Estimates, from a fitted model

Columns: ML-estimated mean atomic volume [Å³]; ML-estimated α_L [10⁻⁶/K]; ML-estimated Debye temperature θ_D [kelvins]; ML-estimated bulk modulus [gigapascals]
MnAu2F8 14.23, 22.2, 188, 24
Al3BTl 17.10, 14.3, 303, 79
RbPd 32.7, 33.0, 131, 21
LaEu2Mg2B11O23 9.73, 6.1, 620, 140
LiZnSrP2O11 12.64, 14.2, 413, 64
MoSe1.9S0.1 19.95, 8.9, 259, 47
Rb3Zn2Cl7 (I4/mmm) 28.5, 30.9, 189, 19
Ga4Cu2Si5O18 12.03, 5.9, 499, 90